Machine-learning estimates, not calculations

baddeleyite-type HfO2, interstitial Cu next to interstitial N by estimated HSE06 (remark: shallow levels aren't counted) → transition level above valence band (+4/+3) 1.49 eV